Compound	Symmetry	System	Method	Remark	Result
Mg<sub>2</sub>(YO<sub>3</sub>)F	Pnma, No. 62	oxygen-site iodine, in the growth that favours it most	ML-r2SCAN with HSE06 band edges	further charges may be stable	formation energy with the Fermi level at midgap 2.76 eV
Nb2O5	C2/c	interstitial Li, in the growth that favours it most	ML-r2SCAN with HSE06 band edges	further charges may be stable	formation energy with the Fermi level at midgap -1.15 eV
Na<sub>4</sub>CoIr<sub>3</sub>S<sub>8</sub>	R-3m, No. 166	interstitial phosphorus atom	an ML model of the study of a defect (r2SCAN+rVV10, against HSE06's band edges)	further charges may be stable	E<sub>f</sub>(defect) at E<sub>F</sub> = (E<sub>V</sub> + E<sub>C</sub>)/2 for the most favorable chemical potentials 3.37 eV
Li<sub>2</sub>CuVSe<sub>4</sub>	P-42m, No. 111	copper-site lanthanum	an ML model of the study of a defect (r2SCAN, against HSE06's band edges)	further charges may be stable	E<sub>f</sub>(defect) at E<sub>F</sub> = (E<sub>V</sub> + E<sub>C</sub>)/2 for the most favorable chemical potentials 3.06 eV
NaTc<sub>12</sub>Br<sub>25</sub>	P-1, No. 2	interstitial hydrogen atom	an ML model of the study of a defect (r2SCAN+rVV10, against HSE06's band edges)	further charges may be stable	E<sub>f</sub>(defect) at E<sub>F</sub> = (E<sub>V</sub> + E<sub>C</sub>)/2 for the most favorable chemical potentials 1.14 eV
MgHg<sub>2</sub>CdTe<sub>4</sub>	I-42m, No. 121	magnesium-site scandium, in the growth that favours it most	ML-r2SCAN+rVV10 with HSE06 band edges	further charges may be stable	formation energy with the Fermi level at midgap 0.50 eV
SnSe<sub>2</sub>	R-3m, No. 166	selenium-site nitrogen, in the growth that favours it most	ML-r2SCAN+rVV10 with HSE06 band edges	further charges may be stable	formation energy with the Fermi level at midgap 3.30 eV
Mg<sub>3</sub>ZnTe<sub>4</sub>	P-43m, No. 215	magnesium-site silver, in the growth that favours it most	ML-r2SCAN+rVV10 with HSE06 band edges	further charges may be stable	formation energy with the Fermi level at midgap 0.26 eV
AgCuAl<sub>2</sub>Te<sub>4</sub>	I-4, No. 82	copper vacancy, in the growth that favours it most	ML-r2SCAN+rVV10 with HSE06 band edges	further charges may be stable	formation energy with the Fermi level at midgap -0.53 eV
SnCl<sub>4</sub>	I4/mmm, No. 139	tin-site terbium, in the growth that favours it most	ML-r2SCAN+rVV10 with HSE06 band edges	further charges may be stable	formation energy with the Fermi level at midgap 1.61 eV
Li<sub>2</sub>GeO<sub>3</sub>	Cmc2<sub>1</sub>, No. 36	germanium-site antimony, in the growth that favours it most	ML-r2SCAN with HSE06 band edges	further charges may be stable	formation energy with the Fermi level at midgap 1.25 eV
Ca<sub>2</sub>Al<sub>2</sub>O<sub>5</sub>	Fmmm, No. 69	oxygen-site chlorine, in the growth that favours it most	ML-r2SCAN with HSE06 band edges	further charges may be stable	formation energy with the Fermi level at midgap 1.79 eV
Ba<sub>2</sub>Sn	Pnma, No. 62	tin-site nitrogen, in the growth that favours it most	ML-r2SCAN with HSE06 band edges	further charges may be stable	formation energy with the Fermi level at midgap 1.13 eV
K<sub>2</sub>PrSbS<sub>4</sub>	C2/c, No. 15	interstitial hydrogen atom, in the growth that favours it most	ML-r2SCAN with HSE06 band edges	further charges may be stable	formation energy with the Fermi level at midgap 1.26 eV
Cu(IO<sub>3</sub>)<sub>2</sub>	P2<sub>1</sub>/m, No. 11	oxygen vacancy, in the growth that favours it most	ML-r2SCAN with HSE06 band edges	further charges may be stable	formation energy with the Fermi level at midgap 1.10 eV
Ca<sub>5</sub>Ga<sub>2</sub>Sb<sub>6</sub>	Pbam, No. 55	antimony-site tin, in the growth that favours it most	ML-r2SCAN+rVV10 with HSE06 band edges	further charges may be stable	formation energy with the Fermi level at midgap 0.37 eV